Surrogate-model predictions

When Zn-site Ga next to Zn-site B in zinc blende ZnS (F-43m) is calculated with ML-HSE (remark: shallow levels aren't counted), the transition level above valence band (+2/0) is 2.54 eV.
When the As$_{\mathrm{Al}}$–Sb$_{\mathrm{Al}}$ pair in sapphire (Al$_{2}$O$_{3}$) is calculated with surrogate HSE (remark: shallow levels aren't counted), the transition level above valence band (+4/+2) is 2.76 eV.
We ran ML-HSE on the P$_{\mathrm{Hf}}$–P$_{\mathrm{Hf}}$ pair in m-HfO$_{2}$ (remark: shallow levels aren't counted) and found that its transition level above valence band (-2/-4) is 5.17 eV.
We ran ML-estimated HSE on the Cl$_{\mathrm{O}}$–W$_{\mathrm{Zr}}$ pair in m-ZrO$_{2}$ (remark: shallow levels aren't counted) and found that its transition level above valence band (0/-1) is 4.74 eV.
We ran ML-HSE on the Al$_{\mathrm{Si}}$–Sc$_{\mathrm{Si}}$ pair in low quartz (SiO$_{2}$) (remark: shallow levels aren't counted) and found that its transition level above valence band (-1/-2) is 3.29 eV.
When the F$_{\mathrm{C}}$–Mg$_{\mathrm{Si}}$ pair in 4H-SiC (P6$_{3}$mc) is calculated with estimated HSE (remark: shallow levels aren't counted), the transition level above valence band (0/-1) is 1.88 eV.
When the Be$_{\mathrm{La}}$–Li$_{\mathrm{La}}$ pair in hexagonal La$_{2}$O$_{3}$ is calculated with ML-predicted HSE (remark: shallow levels aren't counted), the transition level above valence band (-4/-5) is 5.29 eV.
We ran estimated HSE on substitutional Ge neighboring vanadium in an interstitial position in Si-I (remark: shallow levels aren't counted) and found that its transition level above valence band (+1/0) is 1.01 eV.
We ran ML-HSE on the Ag$_{\mathrm{Ga}}$–As$_{\mathrm{Ga}}$ pair in zinc-blende GaAs (remark: shallow levels aren't counted) and found that its transition level above valence band (-1/-2) is 1.35 eV.
When the Li$_{\mathrm{Si}}$–Be$_{\mathrm{i}}$ pair in beta-Si$_{3}$N$_{4}$ is calculated with ML-estimated HSE (remark: shallow levels aren't counted), the transition level above valence band (+1/0) is 0.73 eV.
We ran ML-predicted HSE on the S$_{\mathrm{N}}$–Be$_{\mathrm{i}}$ pair in h-BN (P6$_{3}$/mmc) (remark: shallow levels aren't counted) and found that its transition level above valence band (+1/0) is 4.8 eV.
When the Cl$_{\mathrm{O}}$–Ga$_{\mathrm{Ti}}$ pair in anatase TiO$_{2}$ (I4$_{1}$/amd) is calculated with surrogate HSE (remark: shallow levels aren't counted), the transition level above valence band (+2/0) is 1.27 eV.